Surrogate-model predictions

orthorhombic RuSb2(110) with a cubic K3AuO(110) overlayer
functional: ML-estimated r2SCAN+rVV10
W_sep: 0.86 J m⁻²

cubic Pb(111) with an orthorhombic Co2Si(101) overlayer
functional: ML-estimated r2SCAN+rVV10
W_sep: 2.41 J m⁻²

orthorhombic BaNb2O6(001) with a rhombohedral KLaO2(0001) overlayer
functional: ML-estimated r2SCAN+rVV10
W_sep: 1.11 J m⁻²

R-3m HgIn(10-14) on Pbcn W2C(101)
functional: ML-estimated r2SCAN+rVV10
W_sep: 2.79 J m⁻²

Ga(010) on NbSi2(0001) (C40 structure)
functional: ML-estimated r2SCAN+rVV10
remark: this method has passed no lab check, and failed one on pairs that react
W_sep: 2.4 J m⁻²

hexagonal CuAlO2(10-10) with a tetragonal Si3Ge(110) [diamond structure (100)] overlayer
functional: ML-estimated r2SCAN+rVV10
W_sep: 1.09 J m⁻²

tetragonal RuO2(110) with a tetragonal Fe2B(211) overlayer
functional: ML-estimated r2SCAN+rVV10
W_sep: 2.54 J m⁻²

orthorhombic KNbO3(010) with a cubic ZrRh3(110) overlayer
functional: ML-estimated r2SCAN+rVV10
remark: this method failed a lab check: work of separation
W_sep: 1.86 J m⁻²

I4/mcm Ta2Ni(110) on Fd-3m LiGa(110)
functional: ML-estimated r2SCAN+rVV10
W_sep: 3.13 J m⁻²

cubic MgAl2O4(111) with a cubic SrHg(111) overlayer
functional: ML-estimated r2SCAN+rVV10
remark: this method failed a lab check: work of separation
W_sep: 2.59 J m⁻²

Ca(111) on LaScO3(100) (orthorhombic perovskite structure)
functional: ML-estimated r2SCAN+rVV10
remark: this method failed a lab check: a work of adhesion's change between two substrates
W_sep: 1.27 J m⁻²

monoclinic NdPO4(001) with a hexagonal MoTe2(0001) overlayer
functional: ML-estimated r2SCAN+rVV10
W_sep: 0.29 J m⁻²

Hf(0001) coating on ZrO2(111) (baddeleyite type)
functional: ML-estimated r2SCAN+rVV10
remark: this method failed a lab check: a work of adhesion's change between two substrates
W_sep: 2.37 J m⁻²

hexagonal Ti2InN(0001) with a hexagonal Sc5Ge3(0001) overlayer
functional: ML-estimated r2SCAN+rVV10
W_sep: 3.44 J m⁻²

cubic MgO(100) with a hexagonal Hf2S(0001) overlayer
functional: ML-estimated r2SCAN+rVV10
remark: this method failed a lab check: work of separation
W_sep: 1.32 J m⁻²

tetragonal IrO2(110) with a cubic Ni3Ge(100) overlayer
functional: ML-estimated r2SCAN+rVV10
W_sep: 3.28 J m⁻²

orthorhombic BaAg2(011) with a tetragonal Sn(101) overlayer
functional: ML-estimated r2SCAN+rVV10
W_sep: 1.16 J m⁻²

tetragonal WSi2(110) with a trigonal IrGe4(0001) overlayer
functional: ML-estimated r2SCAN+rVV10
W_sep: 2.93 J m⁻²

I-42d CdSnP2(110) on I-42d ZnGeAs2(101)
functional: ML-estimated r2SCAN+rVV10
W_sep: 0.96 J m⁻²

Im-3m Nb(111) on P63/mmc Sm(0001)
functional: ML-estimated r2SCAN+rVV10
W_sep: 2.98 J m⁻²

Im-3m Li(111) on R-3c AlF3(0001)
functional: ML-estimated r2SCAN+rVV10
remark: this method failed a lab check: work of separation
W_sep: 1.65 J m⁻²

orthorhombic Ca3SiO(001) with a cubic ScPtSb(110) overlayer
functional: ML-estimated r2SCAN+rVV10
W_sep: 1.65 J m⁻²

cubic HoRh(100) with a tetragonal Ta2Se(001) overlayer
functional: ML-estimated r2SCAN+rVV10
W_sep: 1.96 J m⁻²

hexagonal MnSb(10-10) with a tetragonal TiAl(110) overlayer
functional: ML-estimated r2SCAN+rVV10
W_sep: 2.16 J m⁻²